Estimated by a model fitted to DFT

[ML-HSE06] wurtzite zinc(II) oxide, (Br_O–Va_Zn) defect complex (remark: shallow levels aren't counted): ε(0/-1) − Ev = 0.85 eV
[surrogate HSE06] θ-aluminium oxide, (C_O–Sc_Al) defect complex: association energy (C_O^0 + Sc_Al^0 → (C_O–Sc_Al)^0, positive = bound) = -0.11 eV
[ML-r2SCAN] wurtzite gallium(III) nitride in P63mc, no. 186, interstitial S (S_i) diffusion, 2- charge state: migration barrier = 1.25 eV
[estimated r2SCAN] hexagonal lanthanum(III) oxide in P-3m1, no. 164, interstitial Sc (Sc_i) diffusion, 3+ charge state: migration barrier = 1.35 eV
[surrogate r2SCAN] α-quartz silicon dioxide in P3221, no. 154, interstitial Cr (Cr_i) diffusion, 1+ charge state: migration barrier = 0.34 eV
[ML-predicted HSE06] baddeleyite-type hafnium dioxide, (Ti_Hf–Co_i) defect complex (remark: shallow levels aren't counted): ε(+2/+1) − Ev = 2.73 eV
[ML-estimated HSE06] diamond-cubic germanium, (Ag_Ge–Be_Ge) defect complex (remark: shallow levels aren't counted): ε(-2/-3) − Ev = 0.69 eV
[ML-HSE06] zincblende Si0.5Ge0.5, (Se_Si–Sn_Ge) defect complex, ordered alloy phase: association energy (Se_Si^+1 + Sn_Ge^0 → (Se_Si–Sn_Ge)^+1, positive = bound) = 0.2 eV